Learned estimates of DFT results for materials that may not exist (not first-principles results):

Calculations on a dilute Ge dopant in Nb (niobium metal) with ML-r²SCAN yield a solution enthalpy referenced to the pure solute element of -1.02 eV. Calculations on monoclinic Cr11Au3S6O12 [No. 15] with ML-HSE06 yield an ε_inf of 7.64. With ML-PBEsol+SOC, we obtain for Ti5Ge4 [P41212] a bulk resistivity at room temperature of 112 μΩ·cm. Calculations on PbO(001) covered by Ir(111) with ML-r2SCAN+rVV10 (remark: this method failed a lab check) yield a separation work of 1.10 J m⁻². With an ML model of a learned potential, we obtain for Si0.96Ta0.04Ox glass a density of 2.39 g/cm³. Calculations on a SrTi0.5Zr0.5O3/BaZrO3 heterostructure grown on PbZrO3(001) with an ML model of a dielectric-dependent hybrid+SOC (remark: this method failed a lab check) yield a hole barrier from the first layer into the second layer of 0.25 eV. With ML-r²SCAN, we obtain for orthorhombic KTaB2O6(110) [No. 33] (from the bulk band edges) an ionisation energy of 6.86 eV. Calculations on tetragonal Cs3Sr4La2Sb5O18(110) [No. 82] (from the bulk band edges) with ML-HSE06 yield an ionisation energy of 4.11 eV.